Rough figures, taken from calculations and perturbed at random

{"compound": "monoclinic ZrO2", "space_group": "P21/c", "system": "Si on Zr's site next to Ta on Zr's site", "method": "approximate DFT-HSE06", "trap level Et − Ev (+1/-1) [eV]": 5.01}
{"compound": "2H-tungsten(IV) selenide", "system": "Va_Se-Va_W pair", "method": "approximate DFT-HSE06", "remark": "a lower state of v_Se–v_W(-1) may be missing; the host may rearrange around v_Se–v_W(-2)", "trap level Et − Ev (-1/-2) [eV]": 1.31}
{"compound": "zircon-type ZrSiO₄", "system": "P_Si-Va_Si pair", "method": "approximate DFT-HSE06", "remark": "P_Si–v_Si can rearrange into a lower defect", "trap level Et − Ev (0/-3) [eV]": 2.67}
{"compound": "cubic zinc monosulfide", "system": "point defect Va_S", "method": "approximate DFT-HSE06", "trap level Et − Ev (-1/-2) [eV]": 3.02}
{"compound": "monoclinic HfO2", "space_group": "P21/c", "system": "Si on Hf's site next to Y on Hf's site", "method": "approximate DFT-HSE06", "remark": "the host may rearrange around Si_Hf–Y_Hf(+1)", "trap level Et − Ev (+2/+1) [eV]": 0.44}
{"compound": "2H-tungsten(IV) sulfide", "system": "Cl_S-Hᵢ pair", "method": "approximate DFT-HSE06", "trap level Et − Ev (+2/0) [eV]": 0.61}
{"compound": "wurtzite aluminium nitride", "system": "B_Al-Si_Al pair", "method": "approximate DFT-HSE06", "trap level Et − Ev (+1/0) [eV]": 4.64}
{"compound": "diamond cubic Si", "space_group": "Fd-3m", "system": "Zn on Si's site next to interstitial Cr", "method": "approximate DFT-HSE06", "trap level Et − Ev (0/-1) [eV]": 0.86}
{"compound": "ordered Hf₀.₅Zr₀.₅O₂", "space_group": "Pc", "system": "point defect W_Hf, an ordered alloy", "method": "approximate DFT-HSE06", "trap level Et − Ev (+2/+1) [eV]": 3.17}
{"compound": "cubic boron nitride", "system": "point defect Va_N", "method": "approximate DFT-HSE06", "remark": "v_N(-3) can rearrange into a lower defect; v_N(-3) has rearranged away from the named sites; v_N can rearrange into a lower defect; at or just beyond a band edge in HSE06", "trap level Et − Ev (-1/-3) [eV]": 5.75}
{"compound": "sapphire (aluminum(III) oxide)", "system": "Cl_O-Hᵢ pair", "method": "approximate DFT-HSE06", "trap level Et − Ev (+2/0) [eV]": 4.73}
{"compound": "wurtzite gallium mononitride", "space_group": "P6₃mc", "system": "As_N-Va_Ga pair", "method": "approximate DFT-HSE06", "remark": "As_N–v_Ga can rearrange into a lower defect", "trap level Et − Ev (-1/-2) [eV]": 2.39}
{"compound": "hexagonal germanium(IV) oxide", "system": "point defect Y_Ge", "method": "approximate DFT-HSE06", "remark": "Y_Ge can rearrange into a lower defect", "trap level Et − Ev (0/-1) [eV]": 1.54}
{"compound": "β-gallium sesquioxide", "system": "Hf_Ga-Va_Ga pair", "method": "approximate DFT-HSE06", "remark": "the host may rearrange around Hf_Ga–v_Ga(+1); Hf_Ga–v_Ga can rearrange into a lower defect", "trap level Et − Ev (+1/0) [eV]": 0.89}
{"compound": "indium gallium zinc oxide", "space_group": "P2/m", "system": "Al_Zn-Li_Zn pair, an ordered alloy", "method": "approximate DFT-HSE06", "trap level Et − Ev (+1/0) [eV]": -0.31}
{"compound": "α-quartz SiO2", "space_group": "P3221", "system": "C on Si's site next to C on Si's site", "method": "approximate DFT-HSE06", "remark": "C_Si–C_Si(0) may not be converged; the host may rearrange around C_Si–C_Si(-1)", "trap level Et − Ev (0/-1) [eV]": 5.73}